Rough figures, taken from calculations and perturbed at random

Crystal  Symmetry  Case  Functional  Binding energy of the +1 complex [eV]
monoclinic HfO2  P21/c  1NN complex of Ca substituting for Hf with Cu at an interstitial site  approximate HSE06  1.49